Machine-learning estimates for materials that may not exist

When amorphous In11As22P8Se59 is calculated with ML-r2SCAN+rVV10 (remark: a learned potential made the glass), the formation energy is -0.17 eV/atom. When a-Si–N–O (71 at.% Si, 19 at.% N and 10 at.% O, 2.877 g/cc) is calculated with ML-r2SCAN+rVV10 (remark: a learned potential made the glass), the formation energy is -0.48 eV/atom. We ran ML-r2SCAN+rVV10 on a-AlSrTiOx (Al:Sr:Ti = 66:23:11) (remark: a learned potential made the glass) and found that its formation energy is -3.27 eV/atom. We ran ML-r2SCAN+rVV10 on amorphous tantalum zirconium tungsten oxide (Zr/(Ta+Zr+W) = 0.09, W/(Ta+Zr+W) = 0.03) (remark: a learned potential made the glass) and found that its formation energy is -3.05 eV/atom. When amorphous zirconium lutetium oxide (Lu/(Zr+Lu) = 0.06) is calculated with ML-r2SCAN+rVV10 (remark: a learned potential made the glass), the formation energy is -3.68 eV/atom. We ran ML-r2SCAN meta-GGA on amorphous Co–Y–P alloy (85 at.% Co, 5 at.% Y and 10 at.% P) (remark: a learned potential made the glass) and found that its formation energy is -0.05 eV/atom. We ran ML-r2SCAN+rVV10 on amorphous Ni52Hf33Al15 oxide (remark: a learned potential made the glass) and found that its formation energy is -2.80 eV/atom. When a-Si–Sb–S (16 at.% Si, 53 at.% Sb and 31 at.% S) is calculated with ML-r2SCAN+rVV10 (remark: a learned potential made the glass), the formation energy is -0.19 eV/atom. We ran ML-r2SCAN+rVV10 on amorphous Ti59Ge22Te19 (remark: a learned potential made the glass) and found that its formation energy is -0.49 eV/atom. When amorphous As42Sb15Si11Se32 is calculated with ML-r2SCAN+rVV10 (remark: a learned potential made the glass), the formation energy is -0.07 eV/atom. When a-Ag–Ge–Te (32 at.% Ag, 6 at.% Ge and 62 at.% Te) is calculated with ML-r2SCAN+rVV10 (remark: a learned potential made the glass), the formation energy is 0.02 eV/atom. We ran ML-r2SCAN+rVV10 on a-Sn–Ge–S (68 at.% Sn, 20 at.% Ge and 12 at.% S) (remark: a learned potential made the glass) and found that its formation energy is 0.08 eV/atom. We ran ML-r2SCAN meta-GGA on amorphous Y–Ni–B alloy (43 at.% Y, 39 at.% Ni and 18 at.% B) (remark: a learned potential made the glass) and found that its formation energy is -0.26 eV/atom. When a-Ti–Ag–Se (49 at.% Ti, 21 at.% Ag and 30 at.% Se) is calculated with ML-r2SCAN+rVV10 (remark: a learned potential made the glass), the formation energy is -0.48 eV/atom. We ran ML-r2SCAN+rVV10 on amorphous Si52Co48 oxide (remark: a learned potential made the glass) and found that its formation energy is -2.48 eV/atom. We ran ML-r2SCAN meta-GGA on amorphous Fe–Ni–P alloy (75 at.% Fe, 16 at.% Ni and 9 at.% P) (remark: a learned potential made the glass) and found that its formation energy is -0.01 eV/atom. We ran ML-r2SCAN+rVV10 on a-Ge–As–Sb (23 at.% Ge, 12 at.% As and 65 at.% Sb) (remark: a learned potential made the glass) and found that its formation energy is 0.14 eV/atom. When amorphous Si47Mg21B18Pb14 oxynitride with 61% N is calculated with ML-r2SCAN+rVV10 (remark: a learned potential made the glass), the formation energy is -1.63 eV/atom. When amorphous Al81La10Y9 oxynitride with 7% N is calculated with ML-r2SCAN+rVV10 (remark: a learned potential made the glass), the formation energy is -3.19 eV/atom. We ran ML-r2SCAN+rVV10 on a-Ag–Se (36 at.% Ag and 64 at.% Se) (remark: a learned potential made the glass) and found that its formation energy is 0.00 eV/atom. We ran ML-r2SCAN+rVV10 on a-TaSnOx (Ta:Sn = 56:44) (remark: a learned potential made the glass) and found that its formation energy is -2.50 eV/atom. When amorphous Co–Ta–Zr alloy (74 at.% Co, 17 at.% Ta and 9 at.% Zr) is calculated with ML-r2SCAN meta-GGA (remark: a learned potential made the glass), the formation energy is 0.02 eV/atom. We ran ML-r2SCAN+rVV10 on a-Si–As–Se (17 at.% Si, 42 at.% As and 41 at.% Se) (remark: a learned potential made the glass) and found that its formation energy is -0.14 eV/atom. When a-WTaTiBaOx (W:Ta:Ti:Ba = 41:27:16:16) is calculated with ML-r2SCAN+rVV10 (remark: a learned potential made the glass), the formation energy is -2.76 eV/atom.